Estimates for ideal, clean interfaces

| Compound | Theory | Remark | Work of separation [J/m²] |
|---|---|---|---|
| Fd-3m LuRh2(100) on Pnma CaTiO3(010) | estimated r²SCAN+rVV10 | this method failed a lab check: work of separation | 2.42 |
| InP (111)B/KSmS₂ (0001) | estimated r²SCAN+rVV10 | - | 0.46 |